Surrogate-model predictions for possibly hypothetical materials (not calculations):

Task: estimate the ML-r2SCAN result for Cu2Sn4Y3 [C2/m].
Answer: bulk modulus 75 GPa

Q: What does ML-r2SCAN with HSE06 band edges give for B_O in Au2O11Se4 [C2/c] (remark: further charges may be stable)?
A: The transition level above valence band (0/-1) is 2.42 eV.

Task: estimate the ML model of a dielectric-dependent hybrid+SOC result for the junction between NaSbO3 and BaZrO3 grown on PbZr0.75Ti0.25O3(001) (remark: this method failed a lab check).
Answer: electron barrier from the first layer into the second 2.85 eV

Q: What does ML-r2SCAN give for Ba3Cu2Mg2P4 [P-3m1]?
A: The electronic permittivity is 9.5.